Surrogate-model predictions (not calculations):

Ag2CdGeTeSe3 [Cm], V_Ag by ML-HSE06 (remark: further charges may be stable) -> (0/−1) charge transition level below the CBM 0.65 eV
Ag3NbSe4 [P-43m], Nb_Ag by ML-r²SCAN+rVV10 with HSE06 band edges (remark: further charges may be stable) -> (0/−1) charge transition level below the CBM 0.26 eV
InAs [F-43m], La_In by ML-r²SCAN+rVV10 with HSE06 band edges (remark: further charges may be stable) -> (0/−1) charge transition level below the CBM 0.01 eV
Be2Sn2As3P [C2], Si_P by ML-HSE06 (remark: further charges may be stable) -> (0/−1) charge transition level below the CBM 1.22 eV
Pb2(BO3)Br [P321], Se on Br's site by ML-r²SCAN with HSE06 band edges (remark: further charges may be stable) -> (0/−1) charge transition level below the CBM 2.95 eV
Pd3P2S8 [P-3m1], As_S by ML-HSE06 (remark: further charges may be stable) -> (0/−1) charge transition level below the CBM 1.51 eV
As2Se2S [C2/m], Ru on S's site by ML-r²SCAN+rVV10 with HSE06 band edges (remark: further charges may be stable) -> (0/−1) charge transition level below the CBM 0.68 eV
Na2Ga3Sb3 [Pnma], Ni_Na by ML-HSE06 (remark: further charges may be stable) -> (0/−1) charge transition level below the CBM 0.32 eV